Surrogate-model predictions for real and hypothetical materials:

ML-r²SCAN predicts that Ga₂(CO₃)₃ in #155 has a cohesive energy of 5.5 eV atom⁻¹. ML-r²SCAN predicts that La(NO₃)₃ in #146 has a cohesive energy of 4.3 eV atom⁻¹. ML-r²SCAN predicts that intermetallic Pd₂AgAl₃ in #123 has a cohesive energy of 4.2 eV atom⁻¹. ML-r²SCAN gives intermetallic ZrTiCu₂ in #123 a cohesive energy of 4.6 eV atom⁻¹. ML-r²SCAN predicts that Mg4Se5 in C2/c has a cohesive energy of 3.4 eV atom⁻¹. ML-r²SCAN predicts that intermetallic Sr₁₅TmMg₁₂Pd₃ in #63 has a cohesive energy of 2.2 eV atom⁻¹. ML-r²SCAN predicts that V7MoPd8C7N in P3m1 has a cohesive energy of 5.8 eV atom⁻¹. ML-r2SCAN+rVV10 gives Sn₄As₆P in #9 a cohesive energy of 3.2 eV atom⁻¹. ML-r2SCAN+rVV10 predicts that rubidium sodium potassium sulfide (Rb₂NaKS₂) in #72 has a cohesive energy of 2.9 eV atom⁻¹. ML-r2SCAN+rVV10 predicts that Cs₆Sn₂Te₁₀PtPb₂ in #2 has a cohesive energy of 3.1 eV atom⁻¹. ML-r²SCAN gives BaSm₂ReGeAsO₁₂ in #4 a cohesive energy of 5.8 eV atom⁻¹. ML-r²SCAN predicts that lanthanum hafnium oxide (La₂Hf₂O₇) in #36 has a cohesive energy of 7.5 eV atom⁻¹. ML-r²SCAN predicts that MgRh5Al4 in P4/mmm has a cohesive energy of 5.4 eV atom⁻¹. ML-r²SCAN gives Cu8SnS6 in Pmn21 a cohesive energy of 3.8 eV atom⁻¹. ML-r2SCAN+rVV10 predicts that barium neptunium vanadium selenide (Ba₃NpVSe₆) in #99 has a cohesive energy of 4.9 eV atom⁻¹. ML-r2SCAN+rVV10 predicts that Pd₃₃Br₃Cl in #185 has a cohesive energy of 4.1 eV atom⁻¹. ML-r²SCAN predicts that YCuSnSe₂S in #63 has a cohesive energy of 4.3 eV atom⁻¹. ML-r2SCAN+rVV10 gives Sn₆Sb₅Pt₁₄Au₉ in #156 a cohesive energy of 4.8 eV atom⁻¹. ML-r²SCAN gives intermetallic Hf₂MnRu in #123 a cohesive energy of 6.0 eV atom⁻¹. ML-r²SCAN gives Si₄Se₃ in #65 a cohesive energy of 3.9 eV atom⁻¹. ML-r²SCAN predicts that intermetallic LiCo₂Al in #139 has a cohesive energy of 3.7 eV atom⁻¹. ML-r²SCAN predicts that intermetallic AuCu₅Al₄ in #166 has a cohesive energy of 3.9 eV atom⁻¹. ML-r²SCAN gives S₃AuAl₄ in #59 a cohesive energy of 4.2 eV atom⁻¹. ML-r²SCAN predicts that potassium magnesium copper chloride (K₂Mg₂Cu₃Cl₉) in #31 has a cohesive energy of 3.4 eV atom⁻¹. ML-r²SCAN predicts that intermetallic Y₆Zn₄Ga₂Ir₅ in #36 has a cohesive energy of 5.0 eV atom⁻¹. ML-r²SCAN gives yttrium palladium germanide (YPd₆Ge₄) in #127 a cohesive energy of 4.7 eV atom⁻¹. ML-r²SCAN gives cesium sodium nickel oxide (CsNaNi₂O₃) in #40 a cohesive energy of 4.1 eV atom⁻¹. ML-r²SCAN gives barium radium aluminum oxide (Ba₇Ra₂Al₆O₁₈) in #58 a cohesive energy of 5.9 eV atom⁻¹. ML-r²SCAN gives KFe4Te4 in Cmmm a cohesive energy of 3.4 eV atom⁻¹. ML-r²SCAN gives scandium indium nitride (ScIn₂N₃) in #2 a cohesive energy of 4.5 eV atom⁻¹. ML-r²SCAN gives lutetium americium iridium oxide (Lu₆Am₂IrO₁₃) in #59 a cohesive energy of 6.8 eV atom⁻¹. ML-r²SCAN predicts that MgCo4Al8 in I4/mmm has a cohesive energy of 4.1 eV atom⁻¹.